These calculated values have been blurred a little, so none is exact.

Next is Ar migration by the interstitial mechanism in SiO2 (P3221, α-quartz, charge 0), where approximate HSE06 hybrid DFT puts the migration energy barrier along the [0 0 1] direction at 0.58 eV.
With approximate r2SCAN meta-GGA, the migration barrier in the (0 0 1) plane for C migration by the vacancy mechanism in LiTaO3 (R3c, rhombohedral, on O's site, paired with a vacancy of O, charge 0) (remark: The lowest form's or the saddle's largest moves, in the smaller cell and then in HSE06, add up to over 0.8 Å, so HSE06's value is less sure) is about 1.7 eV.
We report the approximate HSE06 hybrid DFT migration barrier for 3D percolation for vacancy-assisted diffusion of substitutional Sn on Zn sites in zinc-blende ZnTe (F$\bar{4}$3m, q=0) as 0.99 eV.
We consider Si migration by the interstitial mechanism in GaP (F-43m, zinc-blende, charge 0), for which the approximate HSE06 hybrid DFT migration barrier for 3D percolation is 0.72 eV.
When vacancy-assisted diffusion of substitutional Mg on Hf sites in polar orthorhombic HfO$_{2}$ (Pca2$_{1}$, q=-6) (remark: The guest and the vacancy have formal charges of one sign, so they may repel, and be kept together only by the definition) is treated with approximate r2SCAN meta-GGA, the migration energy barrier along the [0 0 1] direction is 2.22 eV.
If approximate r2SCAN meta-GGA is used for vacancy-assisted diffusion of substitutional F on N sites in WC-type TaN (P$\bar{6}$m2), the resulting migration barrier in the (0 0 1) plane is about 3.6 eV.
In this work, the migration barrier for 3D percolation for migration of the Fe interstitial in zinc-blende ZnSe (F$\bar{4}$3m, q=+1, unpaired electrons: 3) (remark: The search reached its limit of time before it had tried every likely hop, so a lower path is likelier than usual) at the approximate r2SCAN meta-GGA level is 0.82 eV.
Modelling migration of the Cr interstitial in hexagonal BN (P6$_{3}$/mmc, q=0) (remark: At the highest saddle the closed shell isn't the lowest electronic state; If the spin changes on the way, to 4 unpaired electrons, the barrier in r2SCAN could be as low as 0.35 eV; If the spin changes on the way, to 4 unpaired electrons, the barrier in HSE06 could be as low as 0.19 eV; If the spin changes on the way, to 2 unpaired electrons, the barrier in r2SCAN in the smaller cell could be as low as 1.31 eV) with approximate HSE06 hybrid DFT, one finds that the migration barrier in the (0 0 1) plane is 2.47 eV.
Question: For migration of the H interstitial in zinc-blende BN (F$\bar{4}$3m, q=+1), what is the migration barrier for 3D percolation in approximate HSE06 hybrid DFT? Answer: about 0.13 eV.
With the approximate HSE06 hybrid DFT functional, the migration barrier for 3D percolation for Fe migration by the interstitial mechanism in In2O3 (Ia-3, bixbyite, charge +3, unpaired electrons: 5) works out to 1.31 eV.
Turning to migration of the Ni interstitial in rhombohedral LaAlO$_{3}$ (R$\bar{3}$c, q=+1, unpaired electrons: 1), the approximate HSE06 hybrid DFT migration barrier for 3D percolation amounts to 1.59 eV.
For a system consisting of migration of the Hf interstitial in garnet Y$_{3}$Al$_{5}$O$_{12}$ (Ia$\bar{3}$d, q=+4) (remark: r2SCAN's barrier changed by -0.31 eV from the smaller supercell to the larger, so it may not be converged in the cell's size; In r2SCAN a form with the displaced host atom further from the guest, or the host further rearranged, lies up to 0.2 eV below the lowest compact form), the approximate HSE06 hybrid DFT migration barrier for 3D percolation is about 1.81 eV.
